# Machine-learning estimates for real and hypothetical materials

triclinic K₂AsHF₆ (P1) / ML-HSE06 hybrid DFT / ion-clamped dielectric constant: 2.02
monoclinic Ca₆Pt₂N (C2/m), Pt–Ca antisite pair, charge: 0 / ML-r2SCAN meta-GGA / E_f (close antisite pair): 3.47 eV
tetragonal MgTi₂Nb₄ (I4/mmm) / ML-r2SCAN meta-GGA / bulk elastic modulus: 121 GPa
Ti (P63/mmc), dilute Ru solute / ML-r2SCAN meta-GGA / ΔH_sol (elemental solute reference): -0.23 eV
rhombohedral NH₄PbF₃ (R3c) / ML-DD-RSH-CAM with spin-orbit coupling / estimated energy band gap: 6.34 eV
Si/amorphous Ta₀.₈La₀.₂O₂.₃ interface / ML-r²SCAN with hybrid band edges (remark: a learned potential made the glass; this method failed a lab check) / conduction-band offset (Ta₀.₈La₀.₂O₂.₃ minus Si): 0.89 eV
crystalline WFe gate electrode on amorphous HfO₂, with 4.5 interfacial O atoms per nm² / ML-r2SCAN meta-GGA (remark: a learned potential made the glass; this method failed a lab check) / effective work function: 4.47 eV
Sc3Cu (Pnma), (001) surface / ML-r2SCAN meta-GGA / work function: 3.22 eV
Hf0.59K0.25Si0.12B0.04O1.6 glass / ML-r²SCAN with HSE06's shift (remark: a learned potential made the glass; this method failed a lab check) / estimated Tauc gap: 5.62 eV
triclinic CrCaF₆ (P-1) / ML-r²SCAN+U and HSE06 / static dielectric constant ε0: 6.49
tetragonal Ni₅InS₂ (I4/mmm) / ML-r2SCAN meta-GGA / bulk elastic modulus: 47.6 GPa
trigonal Pb₂Te₃O₁₂ (P-3m1) / ML-r2SCAN meta-GGA / estimated energy band gap: 1.90 eV
Ga8N5 (R-3m) / ML-r2SCAN meta-GGA / bulk elastic modulus: 125 GPa
Ca4OCl6 (C2/m) / ML-r2SCAN meta-GGA / shear modulus of elasticity: 16.7 GPa
BaAg (Pm-3m) / ML-r2SCAN meta-GGA / bare plasma frequency ωpl: 4.73 eV
hexagonal Ca₂CuMg₂P₃ (P6₃/mmc), Cu-on-Mg antisite defect, at the allowed chemical potentials that minimize its formation energy / ML-r²SCAN with HSE06 band edges (remark: further charges may be stable) / defect formation energy at mid-gap: 0.16 eV
monolayer SnO on Cu(100) / ML-r²SCAN+rVV10 with HSE06 band edges (remark: this method failed a lab check) / barrier height ΦBn: 1.59 eV
stack of two CdTiSe₃ monolayers / ML-r²SCAN+rVV10 (remark: this method failed a lab check) / reversible work of separation per unit interface area: 0.324 J/m²
triclinic LiGeSe₂ (P-1), N-on-Se substitution, at the allowed chemical potentials that minimize its formation energy / ML-r²SCAN with HSE06 band edges (remark: further charges may be stable) / defect formation energy at mid-gap: 2.34 eV
β-Al0.75In0.5Ga0.75O3/β-Al1.25In0.5Ga0.25O3 on β-Al0.75Ga1.25O3(001) / an ML model of a dielectric-dependent hybrid+SOC (remark: this method failed a lab check) / conduction-band offset (β-Al₁.₂₅In₀.₅Ga₀.₂₅O₃ minus β-Al₀.₇₅In₀.₅Ga₀.₇₅O₃): 0.42 eV
Fm-3m TiN (100) on F-43m SiC (100) / ML-r²SCAN+rVV10 with HSE06 band edges (remark: this method failed a lab check) / barrier height ΦBn: 0.80 eV
Cu₃W gate electrode on amorphous HfSiO₄ / ML-r2SCAN meta-GGA (remark: a learned potential made the glass; this method failed a lab check) / effective work function: 4.18 eV
Pm-3m Ti₃AlN (100)/Fm-3m Rb₂TeCl₆ (110) junction, coincidence cell 2 / ML-r²SCAN+rVV10 (remark: this method failed a lab check) / work of separation (WoS): 1.30 J/m²
molybdenum-zinc-nitrogen glass (51 at.% Mo, 19 at.% Zn and 30 at.% N) / ML-r2SCAN meta-GGA (remark: a learned potential made the glass; the modulus is about 15% above a fully relaxed glass's) / Young's modulus: 174 GPa
In(101) on Ta-ended Ta2N(0001) (ε-Fe2N structure) / ML-r²SCAN+rVV10 (remark: this method failed a lab check) / interfacial cleavage energy: 3.20 J/m²
orthorhombic Ag₃PSe₄ (Pmn2₁), migration of the Se vacancy, ion charge: -2, path: the easiest / ML-r²SCAN+rVV10 on a learned potential's paths / barrier height for migration: 0.66 eV
orthorhombic Zr₁₅In₆Ni₁₀B₃₀ (Imm2) / ML-r2SCAN meta-GGA / estimated energy band gap: 0.00 eV
La6SnAu2Te3 (C2/m) / ML-r²SCAN+rVV10 / formation energy per atom: -1.36 eV atom⁻¹
orthorhombic SrAg₂Al₅ (Immm), (0 1 1) face / ML-r2SCAN meta-GGA / surface energy per unit area: 1.00 J/m²
β-Ga₂O₃/β-Al₀.₂₅Ga₁.₇₅O₃ heterostructure on β-Al₁.₅In₀.₂₅Ga₀.₂₅O₃(010) / an ML model of a dielectric-dependent hybrid+SOC (remark: this method failed a lab check) / conduction-band offset (β-Al₀.₂₅Ga₁.₇₅O₃ minus β-Ga₂O₃): 0.25 eV
rhombohedral Ra₇Ir₁₂Si₁₂ (R-3m), neutral Ir vacancy, Ir-rich growth conditions / ML-r2SCAN meta-GGA / defect formation enthalpy ΔHf: 1.37 eV
monoclinic In₂Te₂Se (Cc) / ML-r²SCAN+rVV10 / shear modulus of elasticity: 13.3 GPa